Estimated by a model fitted to DFT

According to ML-r2SCAN+rVV10, a W(110) (Im-3m)/tetragonal Dy2O2Te(101) stack (remark: this method failed a lab check: work of separation) has a work of separation (WoS) of 1.7 J/m2. At the ML-r2SCAN+rVV10 level, R-3 Pd20Te7(11-20) on Im-3m Na(110) shows a work of separation (WoS) of 1.5 J/m2. At the ML-r2SCAN+rVV10 level, a tetragonal MoO2(100)/cubic KI(110) stack (remark: this method failed a lab check: work of separation) shows a work of separation (WoS) of 0.4 J/m2. At the ML-r2SCAN+rVV10 level, a tetragonal NbAs(001)/cubic Ca2Ta2O7(100) stack (remark: this method failed a lab check: work of separation) shows a work of separation (WoS) of 1.3 J/m2. According to ML-r2SCAN+rVV10, I4/mcm Mo5Si3(110) on Fm-3m SnTe(100) (remark: this method failed a lab check: work of separation) has a work of separation (WoS) of 2.2 J/m2. According to ML-r2SCAN+rVV10, a rhombohedral PtCoO2(0001)/cubic InP(111)A stack (remark: this method failed a lab check: work of separation) has a work of separation (WoS) of 3.6 J/m2. At the ML-r2SCAN+rVV10 level, a tetragonal In(101)/monoclinic SnNb2O6(100) stack (remark: this method failed a lab check: work of separation) shows a work of separation (WoS) of 0.5 J/m2. According to ML-r2SCAN+rVV10, a cubic YB12(100)/trigonal Ag2BaS2(0001) stack (remark: this method failed a lab check: work of separation) has a work of separation (WoS) of 0.9 J/m2. According to ML-r2SCAN+rVV10, an orthorhombic CaAg(111)/hexagonal RhTe(10-10) stack has a work of separation (WoS) of 1.6 J/m2. At the ML-r2SCAN+rVV10 level, a cubic GaAs(100)/cubic CoAl2O4(100) stack shows a work of separation (WoS) of 1.9 J/m2. At the ML-r2SCAN+rVV10 level, a tetragonal CuGaS2(110)/cubic PbSe(100) stack shows a work of separation (WoS) of 0.5 J/m2. At the ML-r2SCAN+rVV10 level, a hexagonal Zr(0001)/cubic LaRu2(110) stack shows a work of separation (WoS) of 4.2 J/m2. At the ML-r2SCAN+rVV10 level, Pmn21 WTe2(001) on Pm-3m TbHg(110) shows a work of separation (WoS) of 1.2 J/m2. At the ML-r2SCAN+rVV10 level, a cubic NbO(100)/hexagonal MgB2(10-11) stack shows a work of separation (WoS) of 3.4 J/m2. According to ML-r2SCAN+rVV10, P-6m2 MoP(10-10) on R-3c TeO3(01-12) (remark: this method failed a lab check: work of separation) has a work of separation (WoS) of 2.1 J/m2. According to ML-r2SCAN+rVV10, an orthorhombic SiS2(100)/InSe(0001) (P6_3/mmc) stack has a work of separation (WoS) of 0.1 J/m2.